| Formula | Space group | Functional | Bulk modulus B [GPa] |
|---|---|---|---|
| lanthanum gold arsenide La2Au3As | Fmmm, No. 69 | ML-r2SCAN+rVV10 | 90 |